Surrogate-model predictions

Formula; Case; Functional; Migration barrier [eV]
4H-SiC; Mo–vacancy pair moving on the C sublattice, net charge 0; ML-estimated HSE06; 5.1